Estimated by a model fitted to DFT

When Cl at an interstitial site as a nearest neighbour of one Ca atom in place of a host Zr atom in monoclinic ZrO2 is calculated with surrogate HSE06, the binding energy (positive if they attract) (Fermi level at the conduction band's bottom) is 0.25 eV.